Calculated results with some random noise added

approximate HSE predicts that Ga replacing Al adjacent to a native N interstitial (Ga(Al)–N(i)) in wurtzite AlN has a (0/-1) defect level above the top of the valence band of 2.85 eV.
approximate HSE gives Be replacing Ga adjacent to a Ga vacancy defect (Be(Ga)–Vac(Ga)) in wurtzite GaN (remark: Be_Ga–v_Ga can rearrange into a lower defect) a (-2/-3) defect level below the bottom of the conduction band of 1 eV.
approximate HSE gives Al replacing Hf adjacent to Sr replacing Hf (Al(Hf)–Sr(Hf)) in ordered Hf0.5Zr0.5O2 [Pc] (ordered mixed crystal) a binding energy E_b (Fermi energy at the conduction band edge, positive means attraction) of 0.28 eV.
approximate r²SCAN predicts that Zn diffusing interstitially in Be1 O1 [P63mc] (wurtzite, charge state 0) has an E_m in the (0 0 1) plane of 1.38 eV.
approximate r²SCAN gives He diffusing interstitially in ordered Si0.5Ge0.5 [F-43m] (ordered zinc-blende, charge state 0) a ΔE_m for 3D migration of 0.55 eV.
approximate HSE predicts that Ba replacing Hf adjacent to Ca replacing Hf (Ba(Hf)–Ca(Hf)) in monoclinic HfO2 [P21/c] (remark: the host may rearrange around Ba_Hf–Ca_Hf(-2)) has a (-2/-4) defect level above the top of the valence band of 2.49 eV.
approximate HSE gives C on B's site next to a vacancy of B in h-BN [P63/mmc] a (0/-1) defect level above the top of the valence band of 2.18 eV.
approximate r²SCAN predicts that Au migration by the vacancy mechanism in TiC [Fm-3m] (rock-salt, on Ti's site, paired with a vacancy of Ti) (remark: The search reached its limit of time before it had tried every likely hop, so a lower path is likelier than usual; The C atoms round a vacancy of Ti can bond to each other in many ways, of which a search meets only some) has a ΔE_m for 3D migration of 6.82 eV.
approximate HSE gives a La vacancy defect (Vac(La)) in rhombohedral LaAlO3 a (+2/+1) defect level above the top of the valence band of 0.61 eV.
approximate r²SCAN predicts that Co diffusing interstitially in O3 Sc2 [Ia-3] (bixbyite, charge state +3) (remark: r2SCAN's barrier changed by -0.30 eV from the smaller supercell to the larger, so it may not be converged in the cell's size; At the highest saddle the closed shell isn't the lowest electronic state; If the spin changes on the way, to 2 unpaired electrons, the barrier in r2SCAN in the smaller cell could be as low as 2.16 eV; If the spin changes on the way, to 4 unpaired electrons, the barrier in r2SCAN could be as low as 2.07 eV; If the spin changes on the way, to 4 unpaired electrons, the barrier in HSE06 could be as low as 1.94 eV) has a ΔE_m for 3D migration of 3.07 eV.
approximate HSE gives As replacing Si adjacent to an interstitial F atom (As(Si)–F(i)) in 4H-SiC a binding energy E_b (As(Si)⁺¹ + F(i)⁺¹ -> (As(Si)-F(i))⁺², positive means attraction) of -0.8 eV.
approximate HSE gives Ga replacing Mg (Ga(Mg)) in periclase (MgO) a (+1/-1) defect level above the top of the valence band of 5.2 eV.
approximate HSE predicts that C replacing Si adjacent to an interstitial Li atom (C(Si)–Li(i)) in α-quartz SiO2 (remark: C_Si–Li_i can rearrange into a lower defect) has a (+1/0) defect level above the top of the valence band of 5.58 eV.
approximate HSE predicts that C replacing Al adjacent to Y replacing Al (C(Al)–Y(Al)) in corundum (Al2O3) has a (+2/+1) defect level above the top of the valence band of 0.46 eV.
approximate HSE gives C replacing N adjacent to an O vacancy defect (C(N)–Vac(O)) in N2 O1 Si2 [Cmc21] (remark: at or just beyond a band edge in HSE06) a (-2/-3) defect level below the bottom of the conduction band of -0.24 eV.
approximate r²SCAN predicts that Cl diffusing interstitially in O4 Si1 Zr1 [I41/amd] (zircon-type, charge state +1) has a migration energy along [0 0 1] of 0.47 eV.
approximate HSE gives Mg on Zr's site next to Sr on Zr's site in monoclinic ZrO2 [P21/c] a binding energy E_b (Fermi energy at the conduction band edge, positive means attraction) of -0.64 eV.
approximate HSE gives N replacing O adjacent to a native Ga interstitial (N(O)–Ga(i)) in β-Ga2O3 a binding energy E_b (neutral pair from neutral constituents, positive means attraction) of 2.76 eV.
approximate HSE predicts that O replacing N adjacent to a Si vacancy defect (O(N)–Vac(Si)) in β-Si3N4 [P63/m] (remark: the host may rearrange around O_N–v_Si(-1); O_N–v_Si can rearrange into a lower defect) has a (-1/-3) defect level above the top of the valence band of 2.27 eV.
approximate HSE gives a F vacancy defect adjacent to an interstitial H atom (Vac(F)–H(i)) in Ca1 F2 [Fm-3m] a binding energy E_b (Vac(F)⁺¹ + H(i)⁺¹ -> (Vac(F)-H(i))⁺², positive means attraction) of 0.01 eV.
approximate HSE gives Mg diffusing interstitially in Si [Fd-3m] (diamond-cubic, charge state +2) a ΔE_m for 3D migration of 1.08 eV.
approximate HSE gives O replacing S adjacent to a Mo vacancy defect (O(S)–Vac(Mo)) in molybdenite (MoS2) [P63/mmc] a binding energy E_b (O(S)⁰ + Vac(Mo)⁰ -> (O(S)-Vac(Mo))⁰, positive means attraction) of 0.58 eV.
approximate HSE gives Si on Hf's site next to Si on Hf's site in HfSiO4 [I41/amd] a (+3/+2) defect level above the top of the valence band of 0.18 eV.
approximate r²SCAN predicts that K diffusing interstitially in Te1 Zn1 [F-43m] (zinc-blende, charge state +1) (remark: The lowest form's or the saddle's largest moves, in the smaller cell and then in HSE06, add up to over 0.8 Å, so HSE06's value is less sure) has a ΔE_m for 3D migration of 1.73 eV.
approximate HSE predicts that N replacing O adjacent to an interstitial H atom (N(O)–H(i)) in A-La2O3 (remark: N_O–H_i(+5) may not be converged; N_O(+4) may not be converged) has a binding energy E_b (N(O)⁺⁴ + H(i)⁺¹ -> (N(O)-H(i))⁺⁵, positive means attraction) of -0.42 eV.
approximate r²SCAN gives N diffusing interstitially in S2 W1 [P63/mmc] (bulk 2H, charge state -1) an E_m in the (0 0 1) plane of 2.53 eV.
approximate HSE gives Br diffusing interstitially in Al1 As1 [F-43m] (zinc-blende, charge state +1) a ΔE_m for 3D migration of 1.17 eV.
approximate HSE predicts that Ti replacing In adjacent to a native O interstitial (Ti(In)–O(i)) in bixbyite In2O3 has a binding energy E_b (Fermi level at the host's own trapped hole's level, positive means attraction) of -0.01 eV.
approximate HSE predicts that Al on Y's site next to Hf on Y's site in cubic Y2O3 [Ia-3] has a (0/-1) defect level above the top of the valence band of 5.33 eV.
approximate HSE gives Cu replacing Ga adjacent to O replacing As (Cu(Ga)–O(As)) in zinc-blende GaAs a (0/-1) defect level below the bottom of the conduction band of 1.05 eV.